Approximate values: calculated results with some random noise added.

According to approximate HSE, the binding energy of the complex (positive = bound) for neutral pair from neutral constituents for the zinc–vacancy complex (Zn_{Ga}–Va_{N}) in wurtzite GaN equals about 3.42 eV.
Result for the tin–tin complex (Sn_{Si}–Sn_{Si}) in α-quartz SiO2 (P3221), approximate HSE level, binding energy of the complex (positive = bound) for neutral pair from neutral constituents: about -0.2 eV.
With approximate HSE, the binding energy of the complex (positive = bound) for neutral pair from neutral constituents for the silicon–hydrogen complex (Si_{Ge}–H_{i}) in alpha-quartz GeO2 (P3121) is about -0.58 eV.
The table lists the approximate HSE binding energy of the complex (positive = bound) for neutral pair from neutral constituents for Y on Al's site next to interstitial H in alpha-Al2O3 (R-3c) as 0.0 eV.
The approximate HSE data give the binding energy of the complex (positive = bound) for neutral pair from neutral constituents for the sodium–hydrogen complex (Na_{Sn}–H_{i}) in tetragonal SnO as 1.26 eV.
When Ge on In's site next to W on In's site in bixbyite In2O3 (Ia-3) is treated with approximate HSE, the binding energy of the complex (positive = bound) for neutral pair from neutral constituents is about -0.41 eV.
System: the scandium–strontium complex (Sc_{Hf}–Sr_{Hf}) in monoclinic HfZrO4 (Pc, chemically ordered alloy); functional: approximate HSE; binding energy of the complex (positive = bound) for neutral pair from neutral constituents: about 0.85 eV.
Note on a boron–nitrogen divacancy (Va_{B}–Va_{N}) in c-BN (remark: v_N can rearrange into a lower defect): binding energy of the complex (positive = bound) for neutral pair from neutral constituents with approximate HSE is about 5.34 eV.
In approximate HSE, the binding energy of the complex (positive = bound) for neutral pair from neutral constituents associated with the fluorine–nitrogen complex (F_{O}–N_{O}) in zincite (ZnO) is 1.42 eV.
If you need the binding energy of the complex (positive = bound) for neutral pair from neutral constituents for the tin–vacancy complex (Sn_{Ga}–Va_{N}) in wurtzite GaN, approximate HSE gives 1.9 eV.
The approximate HSE value of the binding energy of the complex (positive = bound) for neutral pair from neutral constituents for the vacancy–hydrogen complex (Va_{Ge}–H_{i}) in diamond-cubic Ge (Fd-3m) is 2.25 eV.
Based on approximate HSE, the binding energy of the complex (positive = bound) for neutral pair from neutral constituents for the vacancy–hydrogen complex (Va_{S}–H_{i}) in 2H-MoS2 is estimated at 2.40 eV.
Within the approximate HSE approximation, the binding energy of the complex (positive = bound) for neutral pair from neutral constituents for Bi on Si's site next to interstitial Ni in diamond cubic Si (Fd-3m) takes the value -0.32 eV.
Applied to the aluminum–indium complex (Al_{Ga}–In_{Ga}) in wurtzite GaN (P63mc), approximate HSE gives the binding energy of the complex (positive = bound) for neutral pair from neutral constituents as 0.4 eV.
The binding energy of the complex (positive = bound) for neutral pair from neutral constituents obtained with approximate HSE for the platinum–hydrogen complex (Pt_{Si}–H_{i}) in Si-I is about 1.75 eV.
Method: approximate HSE; property: binding energy of the complex (positive = bound) for neutral pair from neutral constituents; structure: Be on Ga's site next to interstitial Ga in beta-Ga2O3 (C2/m) (remark: Be_Ga–Ga_i(+2) has rearranged away from the named sites); value: 4.68 eV.
The binding energy of the complex (positive = bound) for neutral pair from neutral constituents that approximate HSE assigns to the hafnium–silicon complex (Hf_{Ge}–Si_{Ge}) in alpha-quartz GeO2 (P3121) is about 0.06 eV.
